tetragonal SnO(001) contacted by tetragonal Nb₅Te₄(110) | ML-r²SCAN+rVV10 with HSE06 band edges (remark: this method failed a lab check) | p-type Schottky barrier height 0.48 eV
Ta₂NbPt [P3m1] | ML-r2SCAN | bandwidth of hyperbolic dispersion 0.000 eV
LaYRu [P4/nmm] | ML-r2SCAN | root-mean-square Fermi velocity 4.22 ×10⁵ m/s
La3Y3Bi10Te12S12 [Fdd2] | ML-optB86b-vdW | mass per unit volume 6.56 g/cm^3
Ca₁₀La₃Sb₃O₄ [R3] | ML-r²SCAN+rVV10 | smallest principal plasma frequency 1.14 eV
Ba₂Zn₃AuSb₄ [P4̄m2] | ML-r²SCAN+rVV10 | bare Drude plasma energy 4.37 eV
SnPtAlN [P4/nmm] | ML-r2SCAN | reflection dip wavelength λ_dip 484 nm
Y₂Pd₂In [P4/mbm] | ML-r2SCAN | Debye characteristic temperature from the first moment of the phonon spectrum 207 K
Pm-3m YB6(110) on C2/c Bi2Se3O10(100) | ML-r²SCAN+rVV10 with HSE06 band edges (remark: this method failed a lab check) | p-type Schottky barrier height 3.39 eV
YRh6GeSi3 [P-6m2] | ML-r2SCAN | elastic modulus (E) 246 GPa
CsPrCdS3 [Cmcm] | ML-r2SCAN (remark: 4f levels left out) | predicted minimum direct energy gap 3.07 eV
Mg₁₀TcAs₂O₁₇ [P1̄] | ML-HSE06 | αe 31.3 Å³ per formula unit